# Approximate values from a learned model for materials that may not exist (not calculations)

ML-r²SCAN+rVV10 with HSE06 band edges run on TaCsS3 (Cmc2_1, No. 36), S vacancy (V_S), at the allowed chemical potentials that minimize its formation energy (remark: further charges may be stable) finished: ΔHf (EF = E_VBM + Eg/2) = -0.16 eV
ML-r²SCAN+rVV10 with HSE06 band edges run on TiC (100)/single-layer ZrSe2 junction (remark: this method failed a lab check) finished: n-type barrier height = 0.25 eV
ML-r2SCAN run on MgFeCu2BRh2 (P4/mmm, No. 123) finished: unscreened plasma frequency = 2.99 eV
ML-HSE06 run on amorphous Sb25S75 (remark: a learned potential made the glass) finished: estimated band gap (tail states excluded) = 1.96 eV
ML-r²SCAN+rVV10 with HSE06 band edges run on Td-WTe2/single-layer GaS junction (remark: this method failed a lab check) finished: n-type barrier height = 1.09 eV
ML-r²SCAN+rVV10 run on AgLiSb2 (P4/nmm, No. 129) finished: unscreened plasma frequency = 5.77 eV
ML-r2SCAN run on VTaO5 (Pnma, No. 62), (100) surface plane, from the bulk band edges finished: ionisation energy = 8.80 eV
ML-r2SCAN run on yttrium orthophosphate (I4_1/amd, No. 141) finished: B0 = 153 GPa
ML-r2SCAN run on amorphous Co55B21Nb24 (remark: a learned potential made the glass) finished: formation energy relative to the pure elements = -0.07 eV per atom
ML-r2SCAN run on PdTeSe2 (P2/c) finished: modulus of elasticity in shear = 14.3 GPa
ML-r²SCAN+rVV10 with HSE06 band edges run on Si2SeS3 (Cm), In on Si's site (remark: further charges may be stable) finished: (0/-1) acceptor level above the valence band = 1.14 eV
ML-r²SCAN+rVV10 run on Zn2Rb2Se2S (C2/m, No. 12) finished: mh = 1.07 m_0